formula & symmetry & theory & remark & estimated E_gap [eV] \\
\hline
CdV3N & Pm-3m & ML-DFT (r2SCAN) & - & 0.00 \\
LaSr8Ca4 & I4/m & ML-DFT (PBEsol) & - & 0.00 \\
AlAuTa2 & I4/mmm & ML-DFT (r2SCAN) & - & 0.00 \\
InSc2N2 & R3m & ML-DFT (r2SCAN) & - & 0.00 \\
GaON & P4/m & ML-DFT (r2SCAN) & - & 2.37 \\
Ti3RhYCd3O12 & Cm & ML-DFT (r2SCAN) & - & 1.66 \\
Ga5Er3 & P-62m & ML-DFT (r2SCAN) & 4f levels left out & 0.00 \\
ordered Zn2.4Hg1.6CoTeAs4 & P3m1 & ML-DFT (r2SCAN) & - & 0.00 \\
Au5AgSe3 & P-1 & ML-r2SCAN+rVV10 & - & 0.00 \\
Cu2Cs2O3 & P2_1/c & ML-SCAN & - & 0.96 \\
SnIn3AuNa & P-62m & ML-DFT (r2SCAN) & - & 0.00 \\
Zr3Hf3ScN8 & R-3m & ML-DFT (r2SCAN) & - & 0.00 \\